Estimated by a model fitted to DFT

Within surrogate r2SCAN+rVV10, TiC(100) covered by Tb(0001) is found to have an ideal work of separation of 2.81 J m-2. YB12(110) covered by ThTe(110) was studied in surrogate r2SCAN+rVV10, where its ideal work of separation equals 3.36 J m-2. Cd2GeAs4(001) covered by V2AlC(0001) was studied in surrogate r2SCAN+rVV10 (remark: this method failed a lab check: work of separation), where its ideal work of separation equals 2.65 J m-2. P63/mcm Zr5Al3C(10-10) on Pm-3m Ti3AlN(110) was studied in surrogate r2SCAN+rVV10, where its ideal work of separation equals 3.58 J m-2. Within surrogate r2SCAN+rVV10, Fm-3m Co2FeAl(110) on Pnma NdRhO3(001) (remark: this method failed a lab check: work of separation) is found to have an ideal work of separation of 3.07 J m-2. Within surrogate r2SCAN+rVV10, ZrTe(10-10) covered by Gd2BiO2(001) is found to have an ideal work of separation of 2.06 J m-2. Pnma Sr2Si(001) on Pnma NaMgF3(010) was studied in surrogate r2SCAN+rVV10, where its ideal work of separation equals 0.64 J m-2. Within surrogate r2SCAN+rVV10, KMgH3(100) covered by Ni3S2(10-11) (remark: this method failed a lab check: work of separation) is found to have an ideal work of separation of 0.73 J m-2. ScF3(100) covered by TiTc(100) was studied in surrogate r2SCAN+rVV10 (remark: this method failed a lab check: work of separation), where its ideal work of separation equals 0.58 J m-2. Ti2GaN(0001) covered by Sn(101) was studied in surrogate r2SCAN+rVV10, where its ideal work of separation equals 3.31 J m-2. Within surrogate r2SCAN+rVV10, Fd-3m ZrMo2(110) on Cmc21 Si2N2O(100) (remark: this method failed a lab check: work of separation) is found to have an ideal work of separation of 3.69 J m-2. Within surrogate r2SCAN+rVV10, Pnma Cr3C2(001) on Cmc21 Bi2SiO5(110) (remark: this method failed a lab check: work of separation) is found to have an ideal work of separation of 2.05 J m-2. Within surrogate r2SCAN+rVV10, P21/m ZrTe3(001) on Fm-3m Ba2MgWO6(111) (remark: this method failed a lab check: work of separation) is found to have an ideal work of separation of 0.48 J m-2. Within surrogate r2SCAN+rVV10, K2PtS2(011) covered by ZrGeTe4(010) is found to have an ideal work of separation of 0.25 J m-2. Within surrogate r2SCAN+rVV10, RuO2(110) covered by hexagonal Co(0001) is found to have an ideal work of separation of 2.45 J m-2. Within surrogate r2SCAN+rVV10, W2C(010) covered by ZrB12(110) is found to have an ideal work of separation of 4.69 J m-2. Within surrogate r2SCAN+rVV10, TaRuSb(110) covered by CuAl2(110) (remark: this method failed a lab check: work of separation) is found to have an ideal work of separation of 2.79 J m-2. the WSi2(110)–Y(0001) interface was studied in surrogate r2SCAN+rVV10 (remark: this method has passed no lab check, and failed one on pairs that react), where its ideal work of separation equals 3.27 J m-2. P42/mnm V8N(100) on F-43m LuNiSb(110) was studied in surrogate r2SCAN+rVV10 (remark: this method failed a lab check: work of separation), where its ideal work of separation equals 3.63 J m-2. Pm-3m LaSn3(100) on Fdd2 TiP2S6(110) was studied in surrogate r2SCAN+rVV10 (remark: this method failed a lab check: work of separation), where its ideal work of separation equals 1.22 J m-2. Sc5Si3(0001) covered by NiAl(110) was studied in surrogate r2SCAN+rVV10, where its ideal work of separation equals 2.49 J m-2. Within surrogate r2SCAN+rVV10, TaNi2(112) covered by Mo(110) is found to have an ideal work of separation of 5.06 J m-2. Within surrogate r2SCAN+rVV10, Sr2ZnN2(001) covered by HfMo2(111) (remark: this method failed a lab check: work of separation) is found to have an ideal work of separation of 2.23 J m-2. Within surrogate r2SCAN+rVV10, Ni3P(110) covered by RuAl(110) is found to have an ideal work of separation of 3.55 J m-2.